Estimated by a model fitted to DFT

ML-r2SCAN+rVV10 gives CuZn(110) on β-gallia-type Al₂O₃(100) (remark: this method failed a lab check: a work of adhesion's change between two substrates) a work of separation (WoS) of 0.5 J/m2.
ML-r2SCAN+rVV10 gives Sb₂Te(0001) [P3̄m1] grown on ThSe₂(001) [Pnma] (remark: this method failed a lab check: work of separation) a work of interfacial separation of 0.7 J/m2.
ML-r2SCAN+rVV10 gives Cu₂CdSiSe₄(010) [Pmn2₁] grown on SnTe(111) [Fm3̄m] a work of interfacial separation of 0.3 J/m2.
ML-r2SCAN+rVV10 gives BaAg₅(0001) [P6/mmm] grown on PbClF(001) [P4/nmm] (remark: this method failed a lab check: work of separation) a work of interfacial separation of 0.6 J/m2.
ML-r2SCAN+rVV10 gives P63/mmc Ti3Al(20-21) on P63/mmc V2AlC(0001) a work of interfacial separation of 5 J/m2.
ML-r2SCAN+rVV10 gives Fm-3m Co2FeSi(100) on P63/mmc CuS(0001) a work of interfacial separation of 2.7 J/m2.
ML-r2SCAN+rVV10 predicts that Nb₃B₂(110) [P4/mbm] grown on Cu₃Al(100) [Pmmn] has a work of interfacial separation of 3.7 J/m2.
ML-r2SCAN+rVV10 gives Al(111) [Fm3̄m] grown on BeSe(110) [F4̄3m] (remark: this method failed a lab check: work of separation) a work of interfacial separation of 0.3 J/m2.